Estimated by a model fitted to DFT

- YOF(0001) grown on SrGa2Te4(010): surrogate r2SCAN+rVV10 work of separation 0.32 J/m²
- NbB(010) grown on RuO2(110): surrogate r2SCAN+rVV10 work of separation 4.96 J/m²
- NbC(100) grown on MgF2(110): surrogate r2SCAN+rVV10 (remark: this method failed a lab check: work of separation) work of separation 0.8 J/m²
- R3c BiAlO3(11-20) on R-3 ZnPtF6(01-12): surrogate r2SCAN+rVV10 work of separation 1.51 J/m²
- SmRh(100) grown on SnO2(101): surrogate r2SCAN+rVV10 (remark: this method failed a lab check: work of separation) work of separation 3.93 J/m²
- Ti2O(01-11) grown on Mo3B2(100): surrogate r2SCAN+rVV10 work of separation 4.11 J/m²
- CuSe2(101) grown on W2B(001): surrogate r2SCAN+rVV10 work of separation 4.12 J/m²
- P-43m Cu3NbSe4(110) on P4/nmm CaHCl(001): surrogate r2SCAN+rVV10 work of separation 0.3 J/m²
- F-43m BAs(110) on Fm-3m SrPo(100): surrogate r2SCAN+rVV10 work of separation 0.53 J/m²
- Co2MnSi(111) grown on K2PdCl6(111): surrogate r2SCAN+rVV10 (remark: this method failed a lab check: work of separation) work of separation 1.86 J/m²
- NiSi(011) grown on TbAsO4(110): surrogate r2SCAN+rVV10 (remark: this method failed a lab check: work of separation) work of separation 1.3 J/m²
- SrS(100) grown on CuScO2(10-10): surrogate r2SCAN+rVV10 work of separation 0.49 J/m²